H11Pt8C8NO3 (Cm), Cl substitutional on O by ML-r2SCAN with HSE06 band edges (remark: further charges may be stable) → transition level above valence band (+1/0) 0.86 eV
tetragonal Ba2ZrO4(001)/cubic SrO(100) interface by ML-r2SCAN+rVV10 (remark: this method failed a lab check) → work of separation 0.60 J/m²
Br2CoCu4La2 (P2_1/c) by ML-r2SCAN+rVV10 → estimated band gap 0.00 eV
Cu13Sr3Zn26 (C2) by ML-DFT-r2SCAN → estimated band gap 0.00 eV
NZr2(0001) slab (P-31m) by ML-RPBE → adsorption energy of C by RPBE 0.77 eV
BaHgKSb (P4/nmm), single Ba ↔ K site swap, charge: 0 by ML-DFT-r2SCAN → energy to exchange two nearby atoms 0.13 eV
GaAs/Hg0.125Zn0.1875Mg0.6875Se on InP(001) by ML-HSE06 + spin-orbit coupling (remark: this method failed a lab check) → hole barrier from the first layer into the second 1.41 eV
R-3m NaHF2(01-12) on R-3c Al2O3(11-23), fit 2 by ML-r2SCAN+rVV10 with HSE06 band edges → valence offset (film less substrate) -3.49 eV
La2O3-SiO2-Al2O3 glass (molar ratio 26.3:49.6:24.1) by an ML model of a learned potential → density 4.08 g/cm³
LiYbSe2 (R-3m), (10-14) surface by ML-r2SCAN+rVV10 → surface energy 0.54 J/m2
β-Al1.5Ga0.5O3/β-Al0.75Ga1.25O3 heterojunction on β-In0.25Ga1.75O3(010) by an ML model of a dielectric-dependent hybrid + spin-orbit coupling (remark: this method failed a lab check) → electron barrier from the first layer into the second -0.67 eV
Sn(101)/1L-PtS2 by ML-r2SCAN+rVV10 with HSE06 band edges (remark: this method failed a lab check) → electron barrier 0.78 eV
CaAgV5O5·2H2O (Pbcm) by ML-r2SCAN+rVV10 → formation energy -1.89 eV/atom
AuCaRhSr (P4/nmm) by ML-r2SCANh → formation energy -0.56 eV/atom
NaTbP2S6 (P-1), (001) surface, from the bulk band edges by ML-DFT-HSE06 (remark: 4f levels left out) → ionization energy 6.77 eV
amorphous Nb48Y24Zn19Zr9 oxide by ML-DFT-r2SCAN (remark: a learned potential made the glass) → static dielectric constant 21.8
W (Pm-3n), dilute Au solute by ML-DFT-r2SCAN → heat of solution from its element 1.41 eV
MgN2ScTc4(100) slab (I4/mmm) by ML-DFT-r2SCAN → adsorption energy of OH by r2SCAN -1.50 eV
N-terminated diamond(001) contacted by Pd2Si by ML-DFT-r2SCAN → interface energy 3.90 J/m²
Mo11OsSi24 (Pmma) by ML-DFT-r2SCAN → estimated band gap 0.00 eV
GeNi2 (P-3m1) by ML-DFT-r2SCAN → mean linear thermal expansion at 300 K 15.3 ppm/K
tetragonal CaO6Sr2W(001) slab, from the bulk band edges by ML-DFT-HSE06 → ionization energy 5.79 eV
AgAl2LiS4 (Pc) by an ML model of an optimally tuned hybrid with spin-orbit coupling → estimated band gap 4.93 eV
Ge7In49Ni2Pt14Y8 (P3m1) by ML-DFT-r2SCAN → bulk modulus 84 GPa